Estimates, from a fitted model

For each compound: ML-estimated Debye temperature θ_D [K]; ML-estimated ΔH_f [eV/atom]
LaIr₂Sn₂ is 210 -0.69
PrMn₃Fe₄O₁₂ is 550 -2.10
Nb₀.₇₉Mo₀.₂₁B₂ is 840 -0.67
Nb₄.₇₇Te₃.₉₅O₀.₀₅ is 250 -0.48
Ir0.8645Ru0.0455Se2 is 240 -0.40
TbBe₁₃ is 900 -0.18
AsRuV is 350 -0.43
EuAl₃Pt is 280 -0.85
LaPbTi is 200 -0.50
Rb₃Mo₃Si₂O₁₃ is 350 -2.42
EuGdAgTe₃ is 170 -1.35
Ir2Ru15Se15 is 280 -0.31
NbCuSi is 470 -0.49
Sm2W3O12 is 300 -2.75
ZrSi₄Ni₉ is 430 -0.59
TiB₀.₂Co₀.₈ is 460 -0.46
BaMgO5Y2 is 460 -3.53
YPt₂Sn is 240 -1.00
Lu₇Al₂Pd₂ is 210 -0.58
MnCo₃B₂ is 580 -0.31
Ti0.51Pr0.49 is 200 -0.01
Ti₂InBiPt₂ is 270 -0.72
Gd2.64Sc1.36S6 is 310 -2.29
Co₀.₀₅HfTe₂.₁Se₀.₉ (P2₁/m, no. 11) is 180 -0.90